Estimates for ideal, clean interfaces

Task: estimate the surrogate r²SCAN+rVV10 result for La (111) deposited on Mo2B (101) (CuAl2 type) (remark: this method has passed no lab check, and failed one on pairs that react).
Answer: reversible work per unit area to separate the interface into two free surfaces 3.21 J m-2